Surrogate-model predictions

Cd at a Zn site paired with Se substituting for O in wurtzite ZnO was studied in surrogate HSE06, where its binding energy for Cd_Zn(0) + Se_O(0) → Cd_Zn–Se_O(0) equals -0.03 eV.

Vacancy-mediated Br diffusion in NiSi2 (space group Fm-3m) (fluorite-type, on Si's site, paired with a vacancy of Si) was studied in ML-r2SCAN, where its energy barrier for diffusion (excluding formation) equals 1.56 eV.